# Machine-learning estimates for materials that may not exist (not simulated directly)

ML-r2SCAN with HSE06 band edges run on Ga7AlP8 [F-43m], Ag substituting for Ga, at the chemical potential limit most favorable to the defect (remark: further charges may be stable) finished: formation energy with the Fermi level at midgap = 1.41 eV